Formula, Space group, Case, Method, Change in total magnetic moment [Bohr magnetons]
Zr3Pt4, R-3, "neutral Pt vacancy, Pt-rich", ML-r2SCAN, 0.00
NbAl2, P6/mmm, "neutral Al vacancy, Al-rich", ML-r2SCAN, 0.00
K₂La₂ZrO₆, "Cmcm, orthorhombic", "neutral vacant zirconium site, Zr-rich", ML-r2SCAN, 1.03
MgSi2O5, Cmcm, "neutral Si vacancy, Si-rich", ML-r2SCAN, 0.18
Sr₃SiO, "Pnma, orthorhombic", "neutral vacant strontium site, Sr-rich", ML-r2SCAN, 0.00
Sn₂H₅KN₃Se₄PS, "P1̄, triclinic", "neutral vacant nitrogen site, N-rich", ML-r2SCAN+rVV10, 1.05
Al₂Cr₂Ge₃MoAu, "P3m1, trigonal", "neutral vacant aluminum site, Al-rich", ML-r2SCAN, 0.10
K4(SO4)Te, P213, "neutral K vacancy, K-rich", ML-r2SCAN, 1.04
Hg₂Mg₂ZnTe₅, "I4̄m2, tetragonal", "neutral vacant magnesium site, Mg-rich", ML-r2SCAN+rVV10, 0.00
CeMn₂SiN, "Cmcm, orthorhombic", "neutral vacant cerium site, Ce-rich", ML-r2SCAN, 0.81
C₆H₈CdCl₂N₂, "P2₁/m, monoclinic", "neutral vacant nitrogen site, N-rich", ML-r2SCAN+rVV10, 0.96
C5H11MnNO6, Cc, "neutral N vacancy, N-rich", ML-r2SCAN, 0.98